Machine-learning estimates, not calculations

1. tetragonal W$_{5}$Si$_{3}$(100) on orthorhombic SrSi$_{6}$N$_{8}$(100): ML-predicted r2SCAN+rVV10 (remark: this method failed a lab check: work of separation) work of separation 2.21 J/m^2
2. Re(0001) on HfO2(210) (polar orthorhombic hafnia structure): ML-predicted r2SCAN+rVV10 (remark: this method failed a lab check: a work of adhesion's change between two substrates) work of separation 1.76 J/m^2
3. CsCl-type SmRh(111) on zinc-blende ZnTe(111)A: ML-predicted r2SCAN+rVV10 (remark: this method failed a lab check: work of separation) work of separation 1.76 J/m^2
4. cubic GaAs(110) on cubic ScAuSn(110): ML-predicted r2SCAN+rVV10 work of separation 1.39 J/m^2
5. R-3m Ca2Pt3O8(0001) on F-43m BP(111)B: ML-predicted r2SCAN+rVV10 work of separation 2.33 J/m^2
6. trigonal Ti$_{6}$O(0001) on trigonal Mg$_{4}$Ta$_{2}$O$_{9}$(0001): ML-predicted r2SCAN+rVV10 (remark: this method failed a lab check: work of separation) work of separation 2.4 J/m^2
7. Fm-3m Pt(111) on C2/m Pt3Si(11-1): ML-predicted r2SCAN+rVV10 work of separation 3.85 J/m^2
8. Cu(001)/NbSi$_{2}$(11$\bar{2}$1) stack: ML-predicted r2SCAN+rVV10 (remark: this method has passed no lab check, and failed one on pairs that react) work of separation 3.19 J/m^2
9. hexagonal MoC(10$\bar{1}$0) on cubic RuAl(111): ML-predicted r2SCAN+rVV10 work of separation 4.83 J/m^2
10. Fm-3m Ir(111) on Pnma SrCaSi(001): ML-predicted r2SCAN+rVV10 (remark: this method failed a lab check: work of separation) work of separation 3.31 J/m^2
11. fcc Al(100) on tetragonal TaAs(101): ML-predicted r2SCAN+rVV10 work of separation 2.46 J/m^2
12. rutile RuO$_{2}$(100) on L12 VIr$_{3}$(110): ML-predicted r2SCAN+rVV10 work of separation 3.43 J/m^2
13. Al(001)/Mo$_{2}$N(101) stack: ML-predicted r2SCAN+rVV10 (remark: this method has passed no lab check, and failed one on pairs that react) work of separation 3.18 J/m^2
14. tetragonal PdHg(110) on fluorite CaF$_{2}$(111): ML-predicted r2SCAN+rVV10 (remark: this method failed a lab check: work of separation) work of separation 0.3 J/m^2
15. cubic ZrMo$_{2}$(110) on cubic HfPdSn(110): ML-predicted r2SCAN+rVV10 (remark: this method failed a lab check: work of separation) work of separation 3.69 J/m^2
16. hexagonal Re(10$\bar{1}$0) on orthorhombic Mo$_{2}$C(111): ML-predicted r2SCAN+rVV10 work of separation 4.73 J/m^2
17. hexagonal Sc$_{5}$Si$_{3}$(0001) on TiSi2-type RuAl$_{2}$(001): ML-predicted r2SCAN+rVV10 (remark: this method failed a lab check: work of separation) work of separation 2.78 J/m^2
18. P63mc InN(11-20) on I4/mmm Ba2ZrO4(001): ML-predicted r2SCAN+rVV10 work of separation 1.74 J/m^2
19. tetragonal SnO$_{2}$(101) on tetragonal CuBSe$_{2}$(110): ML-predicted r2SCAN+rVV10 work of separation 1.15 J/m^2
20. cubic ZnAl$_{2}$O$_{4}$(110) on perovskite YScO$_{3}$(100): ML-predicted r2SCAN+rVV10 work of separation 2.98 J/m^2
21. hexagonal Tm(0001) on hexagonal NiSb(10$\bar{1}$0): ML-predicted r2SCAN+rVV10 work of separation 2.92 J/m^2
22. P4/mmm FePt(100) on P63/mmc SrAgP(0001): ML-predicted r2SCAN+rVV10 (remark: this method failed a lab check: work of separation) work of separation 2.41 J/m^2
23. cubic Nb$_{3}$Sn(110) on B2 YAg(100): ML-predicted r2SCAN+rVV10 work of separation 2.99 J/m^2
24. orthorhombic Cu$_{2}$GeTe$_{3}$(101) on cubic PbS(111): ML-predicted r2SCAN+rVV10 (remark: this method failed a lab check: work of separation) work of separation 0.41 J/m^2